Estimates, from a fitted model

Columns: ML-estimated band gap energy [electron-volts]; ML-estimated shear modulus [gigapascals]; ML-estimated enthalpy of formation [eV/atom]
ZnCo2Te4 | 0.20 30.8 -0.31
GeK2Na2S4 | 3.3 10.1 -1.23
ZnPO3 (space group R-3) | 6.0 39.7 -2.20
Ba0.25Sr0.75NiC2N4 | 2.5 31.6 -0.36
EuTl2CoS5 (space group I4/mcm) | 0.9 16.8 -0.84
KEuGeTe4 | 1.0 8.9 -0.93
KPdI2Br (space group Pm-3m) | 1.4 6.2 -0.90
TeB3As3 | 1.3 60 -0.05